Estimated by a model fitted to DFT

Formula, Symmetry, System, Theory, Remark, Result
SiC, -, "Si-site N with an adjacent Si vacancy in the 0 charge state, 3C", estimated r2SCAN, -, hopping barrier for long-range diffusion 6.18 eV
monoclinic HfO2, P21/c, Ca on Hf's site next to Cd on Hf's site, ML-predicted HSE06, -, binding energy (positive if they attract) (Ca_Hf(0) + Cd_Hf(-2) → Ca_Hf–Cd_Hf(-2)) 0.97 eV
bixbyite In2O3, Ia-3, S-on-O substitution next to Ge on the In sublattice, ML-predicted HSE06, -, "binding energy, neutral complex from neutral partners 0.36 eV"
ZrO2, P42/nmc, "interstitial Cd diffusion, tetragonal, charge +2", ML-r2SCAN, -, migration barrier 1.78 eV
alpha-quartz SiO2, P3221, nearest-neighbour pair of substitutional C on the Si site and Na at a site normally held by Si, ML-HSE06, shallow levels aren't counted, "+2/+1 level, VBM-referenced 0.46 eV"
θ-Al2O3, C2/m, Ba atom occupying an Al site paired with a H atom at an interstitial site, surrogate HSE06, shallow levels aren't counted, transition level above valence band (+2/+1) 0.63 eV
wurtzite GaN, P63mc, W occupying one Ga site paired with a single W atom replacing Ga at nearest-neighbour distance, ML-HSE06, -, binding energy of the pair in charge state 0 0.87 eV
h-BN, P63/mmc, Li on B's site next to Sn on B's site, surrogate HSE06, -, reaction energy gain for Li_B(-2) + Sn_B(-1) → Li_B–Sn_B(-3) -0.38 eV